formula	symmetry	functional	result
MgRh12Sc3	P4/mmm	ML-r2SCAN meta-GGA	plasma energy ħω_p 4.65 eV
RhPtAuSn	F-43m	ML-r2SCAN meta-GGA	plasma energy ħω_p 5.94 eV
Zn8GaSr3	R3m	ML-r2SCAN meta-GGA	plasma energy ħω_p 4.38 eV
ZnRuPd14	Amm2	ML-r2SCAN meta-GGA	plasma energy ħω_p 3.80 eV
AgSnGe2Pd10	Pmm2	ML-r2SCAN meta-GGA	plasma energy ħω_p 4.19 eV
AgCa4	I4/m	ML-r2SCAN meta-GGA	plasma energy ħω_p 3.80 eV
Sn2AlSr3O9	P-3m1	ML-r2SCAN meta-GGA	plasma energy ħω_p 1.43 eV
Y2SiZnAl4	Amm2	ML-r2SCAN meta-GGA	plasma energy ħω_p 3.66 eV
Mn7EuLi5Se2O17	C2/m	ML-r2SCAN meta-GGA	plasma energy ħω_p 0.49 eV
Ir3BiAm4O12	C2/m	ML-r2SCAN meta-GGA	plasma energy ħω_p 0.72 eV
Ga5CoLu	P4/mmm	ML-r2SCAN meta-GGA	plasma energy ħω_p 4.98 eV
ZnPt8Fe2	C2/m	ML-r2SCAN meta-GGA	plasma energy ħω_p 3.33 eV
ZnTi5B8	P-6m2	ML-r2SCAN meta-GGA	plasma energy ħω_p 3.22 eV
Mn2CrNb3C	Fd-3m	ML-r2SCAN meta-GGA	plasma energy ħω_p 1.48 eV
Zn2AuPd8	C2/m	ML-r2SCAN meta-GGA	plasma energy ħω_p 3.91 eV
Pt2PdRh	P4/mmm	ML-r2SCAN meta-GGA	plasma energy ħω_p 7.10 eV
AgSnGe2As2	P4mm	ML-r2SCAN meta-GGA	plasma energy ħω_p 4.77 eV
NbInBiO6	P42nm	ML-r2SCAN meta-GGA	plasma energy ħω_p 2.09 eV
Zn4Co	C2/m	ML-r2SCAN, from the Fermi surface	directionally averaged Drude plasma energy 4.63 eV
In3Mg2RhY3	P-62m	ML-r2SCAN meta-GGA	plasma energy ħω_p 3.27 eV
U9C2N2O2	P4mm	ML-r2SCAN meta-GGA	plasma energy ħω_p 2.51 eV
CaPdCuIn	R3m	ML-r2SCAN meta-GGA	plasma energy ħω_p 6.30 eV
Sn7Au3La	R-3c	ML-r2SCAN meta-GGA	plasma energy ħω_p 3.24 eV
Mo6AgTe6	C2/m	ML-r2SCAN+rVV10	plasma energy ħω_p 1.34 eV
Mg4AuIn2	I4/mmm	ML-r2SCAN meta-GGA	plasma energy ħω_p 6.34 eV
LaPt2Al5	Immm	ML-r2SCAN meta-GGA	plasma energy ħω_p 4.87 eV
NbHfC2	Fd-3m	ML-r2SCAN meta-GGA	plasma energy ħω_p 5.63 eV
Y3SbC3	Pmma	ML-r2SCAN meta-GGA	plasma energy ħω_p 3.12 eV
CaPd4As2	P2/m	ML-r2SCAN meta-GGA	plasma energy ħω_p 3.56 eV
Al6Cu6Hf	Immm	ML-r2SCAN meta-GGA	plasma energy ħω_p 4.86 eV
Mg2Rh2Si	Cmce	ML-r2SCAN meta-GGA	plasma energy ħω_p (r2SCAN) 4.54 eV
Pt2LaSr3	C2/m	ML-r2SCAN meta-GGA	plasma energy ħω_p 2.10 eV